Machine-learning estimates, not calculations

Pmmn Cu3Al(001) on P63/m Nb3S4(11-20) was studied in ML-estimated r²SCAN+rVV10, where its work of separation equals 1.21 J/m².
Within ML-estimated r²SCAN+rVV10, Pm-3m NiAl(110) on P42/ncm AuBr(001) (remark: this method failed a lab check: work of separation) is found to have a work of separation of 0.37 J/m².
Fm-3m Co2MnSn(100) on I4/mcm Co2B(110) was studied in ML-estimated r²SCAN+rVV10, where its work of separation equals 4.58 J/m².
Within ML-estimated r²SCAN+rVV10, Gd2BiO2(101) with a Hf(10-11) overlayer is found to have a work of separation of 2.77 J/m².
Within ML-estimated r²SCAN+rVV10, C2/m NbSb2(10-1) on C2/c ZnSiO3(100) (remark: this method failed a lab check: work of separation) is found to have a work of separation of 0.59 J/m².
RbI(110) with a PrMg2(110) overlayer was studied in ML-estimated r²SCAN+rVV10 (remark: this method failed a lab check: work of separation), where its work of separation equals 0.46 J/m².
Within ML-estimated r²SCAN+rVV10, C2/m Ni3Sn4(001) on I4/mmm WSi2(001) is found to have a work of separation of 2.42 J/m².
MoO3(100) with a hexagonal NbN(10-10) overlayer was studied in ML-estimated r²SCAN+rVV10 (remark: this method failed a lab check: work of separation), where its work of separation equals 0.37 J/m².